Machine-learning estimates, not calculations

estimated HSE06 predicts that Ca on Hf's site next to Si on O's site in monoclinic HfO2 in P21/c has an E_bind (Fermi level at the conduction band minimum, positive means attraction) of -0.94 eV.